Task: estimate the ML-r2SCAN + spin-orbit coupling result for ScNbF4 (C2/m).
Answer: r2SCAN-calculated gap including spin-orbit effects 0.9 eV

Task: estimate the ML-r2SCAN + spin-orbit coupling result for K2HfCl5F (I4mm).
Answer: r2SCAN-calculated gap including spin-orbit effects 4.4 eV

Task: estimate the ML-r2SCAN + spin-orbit coupling result for FrRb2NaF4 (Cmcm).
Answer: r2SCAN-calculated gap including spin-orbit effects 6.0 eV

Task: estimate the ML-r2SCAN + spin-orbit coupling result for RbScO2 (I-42d).
Answer: r2SCAN-calculated gap including spin-orbit effects 4.3 eV

Q: What does ML-r2SCAN + spin-orbit coupling give for Y8AlIn7Te4S12 (P-1)?
A: The r2SCAN-calculated gap including spin-orbit effects is 1.0 eV.

Task: estimate the ML-r2SCAN + spin-orbit coupling result for Ba2AgVS4 (Fddd).
Answer: r2SCAN-calculated gap including spin-orbit effects 0.9 eV

Task: estimate the ML-r2SCAN + spin-orbit coupling result for CaIn2P2O7 (Pmm2).
Answer: r2SCAN-calculated gap including spin-orbit effects 2.2 eV

Q: What does ML-r2SCAN + spin-orbit coupling give for Ba3Ca2Hf2N6 (C2/c)?
A: The r2SCAN-calculated gap including spin-orbit effects is 1.8 eV.

Q: What does ML-r2SCAN + spin-orbit coupling give for BaIn2ZrF8 (P2/m)?
A: The r2SCAN-calculated gap including spin-orbit effects is 2.5 eV.

Task: estimate the ML-r2SCAN + spin-orbit coupling result for C10H13Br2O7Ca (P-1).
Answer: r2SCAN-calculated gap including spin-orbit effects 3.3 eV

Task: estimate the ML-r2SCAN + spin-orbit coupling result for Ru2As3 (P-4c2).
Answer: r2SCAN-calculated gap including spin-orbit effects 0.1 eV

Q: What does ML-r2SCAN + spin-orbit coupling give for Na3CdSbSe4 (P2_1/c)?
A: The r2SCAN-calculated gap including spin-orbit effects is 2.2 eV.